Surrogate-model predictions for possibly hypothetical materials (not calculations)

Crystal, Symmetry, Method, Result
Sn2ScCu5S6, No. 12, ML-r2SCAN, elastic constant (C33) 96 GPa
Ta12Cr, No. 166, ML-r2SCAN, interband ε2 (1 eV) 46.7
Cr2Rh3Al, No. 65, ML-r2SCAN, elastic constant (C11) 333 GPa
Sr2InSbAs, P21/m, ML-r²SCAN+rVV10, elastic constant (C12) 24 GPa